Estimated by a model fitted to DFT

When N_i migration in 3C-SiC (q = +3) is calculated with ML-r2SCAN, the migration barrier is 2.51 eV.